Machine-learning estimates, not calculations

Formula  Method  Work of separation [J/m²]
cubic BaSnO3(100)/orthorhombic BaCeO3(010)  surrogate r²SCAN+rVV10  1.33